Machine-learning estimates for known or invented materials (not calculations).

formula & theory & remark & formation energy per atom (E$_{form}$) [eV per atom] \\
\hline
glassy Si$_{0.4}$C$_{0.33}$H$_{0.27}$ (mass density 2.101 g cm⁻³) & ML-r²SCAN+rVV10 & a learned potential made the glass & 0.13 \\
non-crystalline Ag$_{51}$In$_{36}$Ti$_{13}$ & ML-r²SCAN+rVV10 & a learned potential made the glass & 0.06 \\